In place of calculations or measurements, all entries below give a machine-learned model's estimate of what the named method would yield. Some random noise has been added.

For Be occupying one Si site placed at the Ni5Ga3 (relaxed from COD 1523251)-on-Si(111) interface (remark: an idealized interface), the interface segregation energy (lowest-energy interface site minus semiconductor bulk site) expected from ML-estimated r2SCAN is -2.13 eV.
The ML-estimated r2SCAN data give the interfacial segregation energy (energy at the preferred interface site, taking the semiconductor interior as zero) for the Zn-on-Si substitution in the interfacial region of amorphous Hf2La2O7/Si(001) (remark: an idealized interface; a learned potential made the glass) as -0.2 eV.
[ML-estimated r2SCAN] The segregation energy (final minus initial energy as the dopant leaves the semiconductor interior for the best interface site) for a single P atom replacing Si at the junction of ZrGe2 and SiGe(001) (remark: an idealized interface) is about -0.4 eV.
ML-estimated r2SCAN predicts the segregation energy (negative when the best interface site is more stable than a site inside the semiconductor) for the SrSi/Si(110) heterointerface hosting the N_i defect (remark: an idealized interface) to be about -3.6 eV.
The segregation energy that ML-estimated r2SCAN assigns to an interstitial Pt atom in the interfacial region of NbPd3/Ge(001) (remark: an idealized interface) is about -1.2 eV.
The ML-estimated r2SCAN segregation energy (energy change on moving the dopant from inside the semiconductor to its most stable interface site) for the HfMo2/Si(001) heterointerface hosting the Mn_i defect (remark: an idealized interface) is -2.37 eV.
The short answer is that the ML-estimated r2SCAN interface segregation energy for an extra C atom between lattice sites at the junction of IrSn and Ge(001) (remark: an idealized interface) is -2.1 eV.
We consider C at a site normally held by Si at the interface of SiGe(110) with an overlayer of ZrSi2 (C49) (remark: an idealized interface), for which the ML-estimated r2SCAN bulk-to-interface segregation energy is about -1.45 eV.
With exchange and correlation described by ML-estimated r2SCAN, the segregation energy (energy change on moving the dopant from inside the semiconductor to its most stable interface site) for substitutional P at the interface between MoAl5 (relaxed from COD 1522874) and Si(111) (remark: an idealized interface) is about -0.8 eV.
With the ML-estimated r2SCAN functional, the segregation energy (energy change on moving the dopant from inside the semiconductor to its most stable interface site) for an extra B atom between lattice sites at the interface of Y5Ge3 (Mn5Si3 type) on Si(111) (remark: an idealized interface) works out to about -3.5 eV.
For reference, the ML-estimated r2SCAN segregation energy per dopant atom for an interstitial Fe atom placed at the Ca-on-Si(001) interface (remark: an idealized interface) is -1.5 eV.
Based on ML-estimated r2SCAN, the dopant segregation energy (positive if the dopant prefers the semiconductor interior to every interface site) for interstitial Mo at the interface of PdGe (MnP type) on Ge(001) (remark: an idealized interface) is estimated at about -2.2 eV.
We consider an interface between ErSi and SiGe(001) containing the Au interstitial (remark: an idealized interface), for which the ML-estimated r2SCAN best-site segregation energy is about -3.71 eV.
For the B interstitial at the boundary between Ge(110) and a film of VSi2 (remark: an idealized interface), we find the ML-estimated r2SCAN best-site segregation energy (interface minus semiconductor interior) to be about -3.5 eV.
Using ML-estimated r2SCAN, we find that the interfacial dopant segregation energy for P on a host lattice site at the interface between TiSi (FeB type) and Ge(110) (remark: an idealized interface) is -1.7 eV.
Next is an interstitial B atom sitting between the Cr film and the Ge(111) surface (remark: an idealized interface), where ML-estimated r2SCAN puts the dopant segregation energy at -3.3 eV.
Density functional theory with ML-estimated r2SCAN puts the segregation energy per dopant atom for the Ru_i defect at the interface that Ge(110) forms with ErSi (remark: an idealized interface) at -2.9 eV.
With ML-estimated r2SCAN, the dopant segregation energy (positive if the dopant prefers the semiconductor interior to every interface site) for Co at an interstitial site located at the SiGe(001)/CaSi (CrB type) boundary (remark: an idealized interface) is -0.8 eV.
